the Sc-Co-Ag compound Sc8CoAg2 (C2/m, No. 12) was studied in ML-r2SCAN, where its plasmonic figure of merit −ε′/ε″ at 633 nm equals 0.07.